Surrogate-model predictions for possibly hypothetical materials

crystal, symmetry, case, functional, remark, result
In5GaS8, I-4, -, ML-r²SCAN, -, formation enthalpy -0.64 eV/atom
In3CdO, Pm-3m, (110) surface, ML-RPBE, -, RPBE adsorption energy of CO -0.13 eV
P4/mmm FePt(100) on Cmc21 ZrGeTe4(010), -, -, ML-r2SCAN+rVV10 with HSE06 band edges, this method failed a lab check, electron Schottky barrier 0.32 eV
CaLa₄MgSnIr, I4̄3m, -, ML-r²SCAN, -, bulk modulus K 45.1 GPa
amorphous ScNdO₃/GaN interface, -, -, ML-r2SCAN with hybrid band edges, a learned potential made the glass; this method failed a lab check; 4f levels left out, ΔEc (insulator relative to the semiconductor) 1.58 eV
SrZrO3/SrSnO3 on SrTiO3(001), -, -, an ML model of a dielectric-dependent hybrid + spin-orbit coupling, this method failed a lab check, ΔEc (second layer relative to the first layer) -1.56 eV
BaWO₄, I4₁/a, "(001) face, from the bulk band edges", ML-HSE06, -, ionization potential 8.10 eV
InGaSb (25% In)/MgSeTe (56.25% Te) heterostructure (substrate: In₀.₈₇₅Al₀.₁₂₅As(001)), -, -, ML-HSE06 + spin-orbit coupling, this method failed a lab check, ΔEv (first layer relative to the second layer) 1.75 eV
a-As₄₀S₃₇Se₂₃, -, -, ML-r2SCAN+D3, a learned potential made the glass, predicted energy gap excluding band tails 1.90 eV
CuGaS₂, I4̄2d, magnesium-for-gallium substitution, ML-r2SCAN with HSE06 band edges, further charges may be stable, acceptor ionization energy (0/-1) 0.09 eV
MnGe₂S₄, P2₁/m, -, ML-r2SCAN+rVV10, -, formation enthalpy -0.51 eV/atom
tetragonal BaWO₄ (101) with a trigonal Se (101̄0) overlayer, -, -, ML-r2SCAN+rVV10 with HSE06 band edges, -, ΔEv (film relative to the substrate) 1.73 eV
Pd₄Cu₄Au₃, Immm, (110) face, ML-r²SCAN, -, work function Φ 4.94 eV
HfZr₃Mn₄O₁₆, Cmmm, -, "ML-r2SCAN+U, with PBEsol+U's ε∞", -, static dielectric constant ε0 32.3
ML GeSe supported on NiAl (110), -, -, ML-r2SCAN+rVV10, -, unrelaxed work of separation W_sep 1.50 J/m2
a-B₈₉N₁₁ (mass density 2.393 g cm⁻³), -, -, ML-r2SCAN+rVV10, a learned potential made the glass, Young's modulus E 336 GPa
Ba₄Hf₃MnSe₉, P4/nmm, -, ML-r2SCAN+rVV10, -, plasma frequency ωp 2.10 eV
Ni₂Sb₃As, Pm, -, ML-r²SCAN, -, shear modulus μ 52 GPa
TiSnO₄, I4₁md, antimony-for-tin substitution, ML-HSE06, further charges may be stable, (+1/0) donor level above the valence band 3.12 eV
K₂ReOCl₅, Pnma, -, ML-r2SCAN+rVV10, -, shear modulus μ 9.9 GPa
B impurity in Mo at T = 700 K, -, -, ML-r²SCAN, -, free energy of solute segregation to grain boundaries -2.93 eV
La₂Sn₅ contact to AlGaN₂ (0001̄), -, -, ML-r2SCAN with HSE06 band edges, this method failed a lab check, electron Schottky barrier 2.36 eV
AsSe₂, C2/m, -, ML-HSE06, -, predicted electronic band gap 1.08 eV
La₃Zr₄Cu₆Ni₂, I4/mmm, -, ML-r²SCAN, -, shear modulus μ 29.5 GPa